According to ML-r²SCAN+rVV10 with HSE06 band edges, Ni(001) on AlN(10−10) (wurtzite structure) has an n-type barrier height of 3.22 eV. According to ML-r²SCAN+rVV10 with HSE06 band edges, the Bi(0001)/ScPO<sub>4</sub>(100) interface has an n-type barrier height of 1.91 eV. According to ML-r²SCAN+rVV10 with HSE06 band edges, the Pt<sub>3</sub>Sn(111)/baddeleyite-structured HfO<sub>2</sub>(111) interface has an n-type barrier height of 2.32 eV. According to ML-r²SCAN+rVV10 with HSE06 band edges, Pt(001) on BaO(110) (rock salt structure) has an n-type barrier height of 1.31 eV. At the ML-r²SCAN+rVV10 with HSE06 band edges level, Co(0001) on Hf-ended SrHfO3(101) (orthorhombic perovskite structure) shows an n-type barrier height of 2.73 eV. According to ML-r²SCAN+rVV10 with HSE06 band edges, the Pt(111)/MgTiO<sub>3</sub>(0001) interface has an n-type barrier height of 3.32 eV. At the ML-r²SCAN+rVV10 with HSE06 band edges level, Al(111) on LiGaO2(100) (β-NaFeO2 structure) shows an n-type barrier height of 1.03 eV. At the ML-r²SCAN+rVV10 with HSE06 band edges level, the Tl(0001)/polar orthorhombic hafnia-structured HfO<sub>2</sub>(100) interface shows an n-type barrier height of 1.46 eV.